These notes report only estimates from a machine-learned model of what the named methods would give, not calculations or measurements. Some random noise has been added.

For reference, the estimated HSE06 binding energy (energy released when two neutral defects form a neutral pair) for the Ca-on-Ge substitution immediately neighbouring the B interstitial in SiGe, ordered as zinc blende (the real alloy is random) is about 3.4 eV.
Entry for S at a site normally held by Si placed at the TiCu-on-Si(001) interface (remark: an idealized interface): estimated r2SCAN best-site segregation energy (interface minus semiconductor interior) = -2.7 eV.
The estimated r2SCAN result for the interfacial segregation energy of a substitutional C atom at the interface between Ga and Si(111) (remark: an idealized interface) is -0.3 eV.
At the estimated HSE06 level, the binding energy (drop in energy from two distant neutral defects to one neutral pair) for a defect pair in In0.5Ga0.5As, with In and Ga in alternate (001) planes (the real alloy is mostly random) with one Si atom in place of a host In atom next to Sc at an interstitial site is about -0.1 eV.
The interfacial segregation energy for the In-on-Si substitution at the interface of Si(001) with an overlayer of ScNiSi (remark: an idealized interface), according to estimated r2SCAN, is -1.0 eV.
Estimated r2SCAN+rVV10 impurity-modified work of separation for the interface between W(110) and AlF3(01-12) (rhombohedral trifluoride structure) containing 12.5 N atoms per square nanometre (remark: this method failed a lab check: a work of adhesion's change between two substrates): about 0.5 J/m².
In the case of the In(101)/Ta2O5(111) (B-type pentoxide structure) interface with 0.80 ML of B (remark: not checked against measurements), the work of separation after relaxation from estimated r2SCAN is 0.68 J/m2.
Evaluating the interface segregation energy (referenced to the dopant inside the semiconductor, negative if the best interface site attracts it) for a single Co interstitial at the junction of Au2Ga and Ge(001) (remark: an idealized interface) with estimated r2SCAN gives about -1.7 eV.
Estimated binding energy (neutral pair relative to its separate neutral parts, positive if bound) for SiGe (F-43m) with the Ru_i defect sitting right next to one W atom in an interstitial position (estimated HSE06): 1.3 eV.
Property: pair binding energy; system: the nearest-neighbour pair of a single Bi atom replacing P and one Ta atom in an interstitial position in zinc-blende GaP (remark: all defects neutral); estimated HSE06 value: 0.31 eV.
Based on estimated HSE06, the total association energy (energy released when the vacancy and all dopants come together, all species neutral) for the vacancy-dopant cluster SiB3V in Ge (Fd-3m) is estimated at 0.2 eV.
Estimated HSE06 predicts the neutral complex binding energy for an interstitial Ni atom with the Si_O substitutional defect as its nearest neighbour in tetragonal SrTiO3 to be about 2.4 eV.
